compound	space group	theory	low-frequency dielectric constant
silver aluminium telluride (AgAlTe₂)	Pmc2₁, #26	ML-r²SCAN and r²SCAN+rVV10	9.5
yttrium oxysulfate (Y₂O₂(SO₄))	C2/c, #15	ML-r²SCAN	13.0
ZnCuSi4O10	P4/ncc	ML-r²SCAN and HSE06	4.96
ordered Al₁.₅Ga₁.₅ZnSiN₅	P4/n, #85	ML-r²SCAN	9.4